A fitted model's guesses for known or invented materials.

Q: What does ML-hybrid DFT (HSE06) give for Sr3Lu4O9 in R-3?
A: The electronic permittivity is 3.51.

Task: estimate the ML-r2SCAN+rVV10 result for NbClF8 in Pcca.
Answer: hole mass 27.3 m_e

Task: estimate the ML-r2SCAN+rVV10 with HSE06 band edges result for monolayer SnSe2 on Rh(100) (remark: this method failed a lab check).
Answer: electron barrier 0.26 eV

Task: estimate the ML-DFT (PBEsol) result for Y₂ZnB₆ in Pbam.
Answer: phonon-limited resistivity at 300 K 22.8 μΩ cm

Task: estimate the ML-DFT (r2SCAN) result for LuBi₇Ti₁₆O₄₄ in P1.
Answer: electronic permittivity by r2SCAN 5.88

Task: estimate the ML-DFT (r2SCAN) result for the Cs₂KAgGe₄ (110) surface in Pmmn.
Answer: ionization energy 2.19 eV

Task: estimate the ML-DFT (r2SCAN) result for Ca₄TiN₄ in Cmcm.
Answer: mean lattice thermal conductivity with one isotope of each element at 300 K by the Boltzmann equation in r2SCAN 5.4 W/(m K)

Task: estimate the ML-r2SCAN+rVV10 result for Sn₇As in Fm-3m.
Answer: bulk modulus 53 GPa

Task: estimate the ML model of the study of adsorption in HSE06+D4 (starting from r2SCAN+rVV10's structures) result for the strontium orthostannate (111) surface in Pbam.
Answer: adsorption energy of H by HSE06+D4 -0.20 eV

Q: What does ML-r2SCAN+rVV10 give for monolayer GaSe on ZrN(100)?
A: The unrelaxed work of separation is 1.21 J/m².

Task: estimate the ML-DFT (r2SCAN) result for Fe3CoNiB2 in P-42m.
Answer: estimated band gap 0.00 eV

Task: estimate the ML-DFT (r2SCAN) result for MoNi25Sr6 in P63/mmc.
Answer: bulk modulus 114 GPa